ML-r2SCAN predicts that the (10-11) facet of trigonal Ti₁₀V₇ [P-31m, trigonal] has an electron work function of 3.6 eV.